Values estimated by a neural network for materials that may not exist (not calculations)

* Bi(BrO2)2·6H2O (space group P4_2/nmc, No. 137): ML-r2SCAN+rVV10 mean electron mass 5 m_e
* BaSr7Sn4S16 (space group P-42m, No. 111): ML-r2SCAN+rVV10 mean electron mass 0.5 m_e
* NiCSe4O10 (space group P2_12_12_1, No. 19): ML-r2SCAN+U mean electron mass 6 m_e
* O4H8N6 (space group P21/c): ML-r2SCAN+rVV10 mean electron mass 6 m_e
* K2Y4Cu4S9 (space group C2/m): ML-r2SCAN mean electron mass 0.7 m_e
* K2Al2P2O (space group C2/m, No. 12): ML-r2SCAN mean electron mass 0.4 m_e
* double perovskite Sr2MgWO6 (space group I4/m, No. 87): ML-HSE06 with spin-orbit coupling where it matters, over all directions mean electron mass 1.2 m_e
* Nd7BiSe6O8 (space group Amm2, No. 38): ML-r2SCAN mean electron mass 0.3 m_e
* Hf2MgInF13 (space group P-1, No. 2): ML-r2SCAN mean electron mass 0.8 m_e
* Rb10Na3Tl5TeSe2O6 (space group P-42m, No. 111): ML-r2SCAN+rVV10 mean electron mass 0.7 m_e
* Ag2U3O8(PaO3)4 (space group P-1, No. 2): ML-r2SCAN mean electron mass 28 m_e
* Mg4NiO5 (space group P21/m): ML-r2SCAN+U mean electron mass 10 m_e
* NbAsPCl13 (space group Cmc21): ML-r2SCAN+rVV10 mean electron mass 8 m_e
* Fr3Cs9Ir4F28 (space group Cm): ML-r2SCAN mean electron mass 34 m_e
* Sr3Ga2(SeO3)6 (space group R-3c): ML-r2SCAN mean electron mass 2.1 m_e
* MgCo2Mo2O8Br2 (space group C2/m, No. 12): ML-r2SCAN+U mean electron mass 7 m_e